Estimates for ideal, clean interfaces

| compound | method | remark | work of separation [J/m²] |
|---|---|---|---|
| Pd(001) on ZnO(11−20) (wurtzite structure) | surrogate r2SCAN+rVV10 | this method failed a lab check: a work of adhesion's change between two substrates | 1.5 |
| cubic ThN(110)/cubic CoSi(110) | surrogate r2SCAN+rVV10 | - | 2.5 |
| TiSi2(001) [Fddd]/orthorhombic RuGa2(001) | surrogate r2SCAN+rVV10 | this method failed a lab check: work of separation | 4 |
| Fm-3m Li2S(110) on P42/mnm SnO2(110) | surrogate r2SCAN+rVV10 | - | 0.9 |
| cubic LaRu2(100)/hexagonal NiSb(10-10) | surrogate r2SCAN+rVV10 | - | 2.6 |
| cubic RbBr(100)/orthorhombic InGaN2(010) [wurtzite (10-10)] | surrogate r2SCAN+rVV10 | - | 0.5 |
| cubic NiMnSb(110)/rhombohedral CsGeI3(11-20) | surrogate r2SCAN+rVV10 | this method failed a lab check: work of separation | 1 |
| C54-type TiSi2(010) covered by Y(0001) | surrogate r2SCAN+rVV10 | this method has passed no lab check, and failed one on pairs that react | 3 |
| cubic TiC(100)/tetragonal VNi3(001) | surrogate r2SCAN+rVV10 | - | 4.1 |
| cubic ScPd3(110)/orthorhombic Pd3B(001) | surrogate r2SCAN+rVV10 | - | 3.1 |
| orthorhombic IrGe(001)/cubic TaIr3(100) | surrogate r2SCAN+rVV10 | - | 4.4 |
| C15 YPt2(111)/antifluorite Be2C(111) | surrogate r2SCAN+rVV10 | this method failed a lab check: work of separation | 2 |
| cubic ScPt(111)/kagome CoSn(20-21) | surrogate r2SCAN+rVV10 | - | 2.6 |
| orthorhombic FeB(001)/hexagonal Sr(10-11) | surrogate r2SCAN+rVV10 | - | 1.8 |
| bcc Na(110)/tetragonal Ta5Ge3(110) | surrogate r2SCAN+rVV10 | - | 1.5 |
| P21/m TaS3(10-2) on Fm-3m Cu(111) | surrogate r2SCAN+rVV10 | - | 1 |
| Fm-3m TiC(100) on Fmmm Cs2P3(001) | surrogate r2SCAN+rVV10 | this method failed a lab check: work of separation | 0.3 |
| PdCoO2(01−12) covered by Ca(111) | surrogate r2SCAN+rVV10 | this method has passed no lab check, and failed one on pairs that react | 2.6 |
| delafossite PtCoO2(01-12)/bcc Na(110) | surrogate r2SCAN+rVV10 | - | 1.6 |
| rhombohedral BaGeF6(11-20)/trigonal MgI2(0001) | surrogate r2SCAN+rVV10 | - | 0.2 |
| P63/mmc AuSn(10-10) on P-3m1 CaMg2As2(0001) | surrogate r2SCAN+rVV10 | this method failed a lab check: work of separation | 0.9 |
| tetragonal W2B(101)/trigonal GeO2(10-10) | surrogate r2SCAN+rVV10 | this method failed a lab check: work of separation | 3.4 |
| Ta-terminated tungsten carbide-type TaN(10−12) covered by Sr(111) | surrogate r2SCAN+rVV10 | this method has passed no lab check, and failed one on pairs that react | 1.8 |
| cubic AuZn(100)/tetragonal GeO2(100) | surrogate r2SCAN+rVV10 | this method failed a lab check: work of separation | 1.7 |